Learned estimates of DFT results for possibly hypothetical materials (not first-principles results):

* SrGaAsO in P4/nmm, #129, (100) face, from the bulk band edges: ML-HSE06 ionization energy 3.9 eV
* Ga5O6N in C2/m, #12, (11-1) face, from the bulk band edges: ML-r2SCAN ionization energy 7.6 eV
* C8H8N2Br2 in C2/m, #12, (11-1) face, from the bulk band edges: ML-HSE06 ionization energy 6.5 eV
* Ga2NO5 in R-3c, #167, (01-12) face, from the bulk band edges: ML-r2SCAN ionization energy 7.3 eV